Estimated by a model fitted to DFT

estimated HSE06 predicts that a Zn atom occupying a Zr site beside Si substituting for Zr in monoclinic ZrO2 (remark: shallow levels aren't counted) has a transition level for +2/+1 relative to the VBM of 0.26 eV.
surrogate HSE06 gives substitutional C on the Se sublattice next to substitutional P on the W sublattice in 2H-WSe2 a binding energy for E_F pinned at the conduction band's bottom of -0.61 eV.
estimated HSE06 predicts that diffusing Hf interstitials, q = +4 in zinc-blende ZnS has a migration barrier of 1.75 eV.
surrogate HSE06 predicts that the nearest-neighbour pair of the Al_W substitutional defect and an interstitial Cl atom in tungstenite (WS2) [P63/mmc] has a neutral complex dissociation energy of 2.21 eV.
ML-estimated HSE06 gives Sc on La's site next to a vacancy of O in hexagonal La2O3 [P-3m1] (remark: shallow levels aren't counted) an energy of the +1/0 transition below the conduction band bottom of 1.02 eV.
surrogate HSE06 predicts that a complex of the Li_i defect and a single N interstitial at nearest-neighbour separation in Si-I (remark: shallow levels aren't counted) has a ε(+1/0) − E_V of 0.17 eV.
ML-estimated r2SCAN predicts that substitutional C on the O sublattice diffusing with a O vacancy [0] in Y3Al5O12 (garnet) has a migration barrier of 1.85 eV.
ML-HSE06 gives a complex of C at a Se site and In at a Zn site in zinc-blende ZnSe (remark: shallow levels aren't counted) a thermodynamic +1/0 level above the valence band of 0.15 eV.
ML-predicted HSE06 gives the As_Ga substitutional defect adjacent to Sr on the Ga sublattice in zinc-blende GaAs a stabilization energy of the pair in As_Ga(0) + Sr_Ga(-1) → As_Ga–Sr_Ga(-1) of 0.28 eV.
surrogate HSE06 predicts that one Lu atom in place of a host Hf atom directly beside substitutional Ag on the Hf site in monoclinic HfO2 [P21/c] has a charge-neutral pair binding energy of 0.83 eV.
ML-estimated HSE06 predicts that the Fe_i-N_i pair in zircon, ZrSiO4 has a E_B (neutral) of 2.53 eV.
ML-estimated HSE06 predicts that Sr hopping via vacancies in Ge [Fd-3m] (diamond-cubic, on Ge's site, paired with a vacancy of Ge, charge +2) has a migration barrier of 2.27 eV.
ML-estimated r2SCAN gives Re on interstitial sites [+2] in ZnO [P63mc] (wurtzite) a migration barrier of 1.1 eV.
ML-HSE06 gives the 1NN complex of a single Sn atom replacing Si with the Te-on-O substitution in sinoite (Si2N2O) (remark: shallow levels aren't counted) a 0/-2 level, VBM-referenced of 4.71 eV.
ML-estimated HSE06 gives one Al atom in place of a host Mo atom in the first coordination shell of the S vacancy in molybdenite (MoS2) [P63/mmc] (remark: shallow levels aren't counted) an energy of the 0/-1 transition above the valence band top of 0.08 eV.
ML-predicted HSE06 gives interstitial Na and one C atom in place of a host O atom side by side in MgO [Fm-3m] (remark: shallow levels aren't counted) a distance of the +7/+5 level below the conduction band of 6.05 eV.